Estimates, from a fitted model

For each compound: ML-estimated melting point T_m [K]; ML-estimated formation energy [eV/atom]
GdNa3K6SbAs3: 1042, -0.68
LaCu (Pm-3m): 990, -0.14
BiAlSSe2: 1065, -0.71
Nb4.37Ta0.4S4: 1956, -1.04
BaZn5: 956, -0.22
Ni17Ce2: 1546, -0.21
RuK2Br6: 718, -1.16
In2Cs2S7 (#15): 854, -0.85